interface of PbSn0.25Hf0.75O3 with PbGeO3, pseudomorphic on CaSnO3(001) by an ML model of a dielectric-dependent hybrid + SOC (remark: this method failed a lab check) → electron barrier from the first layer into the second -2.15 eV
interface of BaZrO3 with KTaO3, pseudomorphic on BaZr0.5Sn0.5O3(001) by an ML model of a dielectric-dependent hybrid + SOC (remark: this method failed a lab check) → electron barrier from the first layer into the second -1.43 eV
interface of β-AlGaO3 with β-Al1.25In0.5Sc0.25O3, pseudomorphic on β-Al0.75Ga1.25O3(−201) by an ML model of a dielectric-dependent hybrid + SOC (remark: this method failed a lab check) → electron barrier from the first layer into the second 0.06 eV
PbHf0.75Ti0.25O3/Ca0.5Pb0.5Sn0.5Ti0.5O3 on SrHf0.75Ti0.25O3(001) by an ML model of a dielectric-dependent hybrid + SOC (remark: this method failed a lab check) → electron barrier from the first layer into the second 0.32 eV